To the reader: each result here is what a machine-learned model estimates the named functional would give, not a calculation or measurement. Some random noise has been added.

With surrogate r2SCAN, the work of separation (relaxed, with the impurity staying on whichever surface gives the lower energy) for Sn (100) in contact with V-terminated V2AlC (0001) across an interface containing hydrogen at a coverage of 1.33 ML (remark: not checked against measurements) is about 0.16 J m⁻².
For a single carbon atom replacing S and selenium at a site normally held by S on neighbouring sites in ML MoS2, we find the surrogate HSE06 binding energy (energy released when two neutral defects form a neutral pair) to be 0.47 eV.
For reference, the surrogate r2SCAN minimum segregation energy (interface minus semiconductor interior, at the most favourable site) for the Yb (fcc)/Si (111) interface with interstitial nickel (remark: an idealized interface) is -2.25 eV.
For K (110) bonded to GaN (10-10) with 5.7 atoms of zirconium per square nanometre in between (remark: this method failed its lab check), the relaxed interfacial work of separation at the surrogate r2SCAN+rVV10 level of theory is 0.75 J m⁻².
Going by surrogate HSE06, the Eb for neutral pair from neutral constituents (isolated defects minus complex) for the platinum–hafnium complex (Pt_{i}–Hf_{Ge}) in zinc-blende SiGe (long-range-ordered alloy) should be about 2.5 eV.
The relaxed work of separation for the Al (111)/Nb-terminated NbB2 (0001) junction incorporating magnesium at a coverage of 0.44 ML (remark: this method has passed no lab check, and failed one on pairs that react), according to surrogate r2SCAN+rVV10, is 2.7 J m⁻².
The pair stabilization energy (energy saved by combining two neutral defects into a neutral complex) for the nearest-neighbour configuration of an added oxygen atom on top of the layer and zinc at a site normally held by Mo in ML MoSe2, according to surrogate HSE06, is 1.2 eV.
In surrogate HSE06, the binding energy (drop in energy from two distant neutral defects to one neutral pair) associated with the phosphorus-on-W substitution as a nearest neighbour of a vacant Se site in ML WSe2 is 1.95 eV.
Applied to an overlayer of Au (111) on CoSi (110) with 2.5 atoms of titanium per square nanometre at the buried interface (remark: not checked against measurements), surrogate r2SCAN gives the work of adhesion (energy per area to part the interface into relaxed surfaces, leaving the impurity where the energy is lower) as about 2.2 J m⁻².
The entry for carbon substituting for Si at the boundary between Si (111) and a film of VIr3 (relaxed from COD 1538096) (remark: an idealized interface) records the surrogate r2SCAN best-site segregation energy as about -0.8 eV.
Within the surrogate r2SCAN+rVV10 approximation, the work of adhesion (energy per area to part the interface into relaxed surfaces, leaving the impurity where the energy is lower) for Cu (111) on corundum-type Al2O3 (0001) with boron at a dose of 1.3e15 cm^-2 between them (remark: this method failed a lab check: a work of adhesion's change between two substrates) takes the value 1.16 J m⁻².
Here the relaxed work of separation (impurity left on the energetically preferred surface) for In (101) on HfN (001) with manganese at a coverage of 0.42 ML between them (remark: this method has passed no lab check, and failed one on pairs that react) is given by surrogate r2SCAN+rVV10 as about 2.70 J m⁻².
Turning to interstitial manganese at the interface of Si (100) with an overlayer of Ca (fcc) (remark: an idealized interface), the surrogate r2SCAN dopant segregation energy amounts to -1.5 eV.
For a Ni interstitial defect next to Ni at a substitutional site in diamond cubic silicon (Fd-3m), surrogate HSE06 gives the Eb (energy released on pairing) for neutral defects as 2.1 eV.
For a system consisting of the CuPd (110)/tetragonal zirconia-type HfO2 (101) stack with a sheet density of 5.6e14 oxygen atoms per cm² between the layers (remark: not checked against measurements), the surrogate r2SCAN relaxed separation energy per unit area is 1.2 J m⁻².
As for arsenic occupying one Se site next to the Si_Mo substitutional defect in ML MoSe2, the defect binding energy (pair and separate parts all uncharged, positive means bound) with surrogate HSE06 comes out at 0.8 eV.
